Surrogate-model predictions.

Calculations on a-Mg₁₈.₃Al₁₂.₉Si₁₀.₄O₅₈.₄ with ML-r²SCAN (remark: a learned potential made the glass) yield a form. energy of -2.98 eV per atom.
Calculations on the (001) surface of C5H2S4 (space group P212121) with ML-r²SCAN+rVV10 yield a surface energy per unit area of 0.13 J m-2.
Calculations on MgRuO₄ (space group No. 30) with ML-r²SCAN (remark: without LO-TO splitting) yield an ω_max(Γ) of 764 cm^-1.
Calculations on the (001) facet of CaFeCoP₂ (space group No. 139) with ML-r²SCAN yield a WF of 1.81 eV.
With ML-r²SCAN, we obtain for Ga2Ge (space group P4/mmm) an E_f of 0.19 eV per atom.
Calculations on the (111) facet of YIn₃Rh (space group No. 11) with ML-r²SCAN yield a WF of 3.95 eV.
Calculations on the (110) facet of Cs₂Cu₂ThTe₄ (space group No. 55) with ML-r²SCAN yield an ionisation energy of 3.64 eV.
With ML-r²SCAN+rVV10 with HSE06 band edges, we obtain for Zn(0001) on TiO2(001) (anatase structure) a φBn of 0.09 eV.
With ML-r²SCAN+rVV10, we obtain for the (101̄1) facet of MnSb₂S₄ (space group No. 166) a surface energy per unit area of 0.39 J m-2.
With ML-r²SCAN+rVV10, we obtain for the (100) facet of K₃AsS₃ (space group No. 198) a surface energy per unit area of 0.32 J m-2.
Calculations on GeCl₂F₂ (space group No. 1) with ML-HSE06 yield a predicted energy band gap of 6.02 eV.
With ML-PBEsol, we obtain for Al₄PdCu (space group No. 97) an electrical resistivity at 300 K of 10.7 uOhm cm.
With ML-r²SCAN, we obtain for the (001) facet of La₂Zr₂Co₂Sn₅ (space group No. 10) a WF of 3.88 eV.
With ML-r²SCAN+rVV10, we obtain for Ta₃TiC₂N₈ (space group No. 71) (remark: without LO-TO splitting) an ω_max(Γ) of 1816 cm^-1.
With ML-r²SCAN, we obtain for Mg₄NiPtAl₂ (space group No. 187) a rigidity modulus of 52 GPa.
Calculations on amorphous Zr97Ta3 oxide with ML-r²SCAN+rVV10 (remark: a learned potential made the glass) yield an energy of formation from the elements of -3.64 eV per atom.